Estimated by a model fitted to DFT

{"formula": "YRh₂(100) grown on Nb₃Sn(100)", "xc": "ML-predicted r2SCAN+rVV10", "work of separation [J/m²]": 4.65}
{"formula": "VH₂(111) grown on ZrTe₅(010)", "xc": "ML-predicted r2SCAN+rVV10", "work of separation [J/m²]": 0.51}